Machine-learning estimates, not calculations

| Compound | Space group | Case | Functional | Binding energy (isolated defects minus complex) for Fermi level at the host's own trapped hole's level [eV] |
|---|---|---|---|---|
| HfO2 | Pca21 | S on O's site next to interstitial Mn | ML-HSE06 hybrid DFT | -4.55 |